Surrogate-model predictions

Calculations on Be occupying one Zr site and Cl occupying one O site on neighbouring sites in baddeleyite (ZrO2) with surrogate HSE06 yield an equilibrium binding energy at mid-gap of 2.25 eV.